Output of a DFT surrogate for possibly hypothetical materials (not simulated directly)

When Al2CuNi4 (space group #42) is calculated with ML-r²SCAN, the C33 is 301 GPa.